Surrogate-model predictions

When a hexagonal Y$_{5}$Ge$_{3}$(0001)/orthorhombic dysprosium chloride (010) stack is calculated with ML-r2SCAN+rVV10 (remark: this method failed a lab check: work of separation), the work of separation is 1.48 J/m².

We ran ML-r2SCAN+rVV10 on Fm-3m SnTe(110) on Immm RbO(011) and found that its work of separation is 0.37 J/m².

We ran ML-r2SCAN+rVV10 on a cubic TmAu(100)/orthorhombic potassium peroxide (110) stack (remark: this method failed a lab check: work of separation) and found that its work of separation is 2.07 J/m².

We ran ML-r2SCAN+rVV10 on a tetragonal Ti$_{5}$Se$_{4}$(100)/monoclinic vanadium pentoxide (001) stack (remark: this method failed a lab check: work of separation) and found that its work of separation is 1.66 J/m².

We ran ML-r2SCAN+rVV10 on sodium(110)/nickel germanide (011) (remark: this method has passed no lab check, and failed one on pairs that react) and found that its work of separation is 1.47 J/m².

We ran ML-r2SCAN+rVV10 on an orthorhombic Pd$_{3}$Te$_{2}$(010)/cubic YPt$_{2}$(110) stack and found that its work of separation is 2.8 J/m².

When an orthorhombic zirconium monosilicide (111)/hexagonal Ta$_{3}$AlC$_{2}$(0001) stack is calculated with ML-r2SCAN+rVV10, the work of separation is 4.17 J/m².

When a tetragonal CuAu(001)/cubic gold(110) stack is calculated with ML-r2SCAN+rVV10, the work of separation is 3.29 J/m².

We ran ML-r2SCAN+rVV10 on a cubic niobium nitride (100)/hexagonal AuSn(10$\bar{1}$0) stack and found that its work of separation is 1.14 J/m².

We ran ML-r2SCAN+rVV10 on a cubic zirconium nitride (100)/cubic PtAl(110) stack and found that its work of separation is 2.45 J/m².

When a cubic YPd$_{3}$(110)/cubic boron phosphide (110) stack is calculated with ML-r2SCAN+rVV10 (remark: this method failed a lab check: work of separation), the work of separation is 2.71 J/m².

When a trigonal praseodymium(III) oxide (0001)/cubic aluminum arsenide (111)B stack is calculated with ML-r2SCAN+rVV10, the work of separation is 1.5 J/m².

We ran ML-r2SCAN+rVV10 on a hexagonal niobium nitride (10$\bar{1}$1)/tetragonal AlInP$_{2}$(112) [zincblende (110)] stack (remark: this method failed a lab check: work of separation) and found that its work of separation is 2.49 J/m².

We ran ML-r2SCAN+rVV10 on a cubic FeCo(110)/rhombohedral copper aluminum oxide (01$\bar{1}$2) stack (remark: this method failed a lab check: work of separation) and found that its work of separation is 1.52 J/m².

We ran ML-r2SCAN+rVV10 on a hexagonal AuSn(0001)/hexagonal SrAgP(10$\bar{1}$2) stack (remark: this method failed a lab check: work of separation) and found that its work of separation is 1.82 J/m².

When a rhombohedral nickel subsulfide (01$\bar{1}$2)/orthorhombic phosphorus(010) stack is calculated with ML-r2SCAN+rVV10 (remark: this method failed a lab check: work of separation), the work of separation is 2 J/m².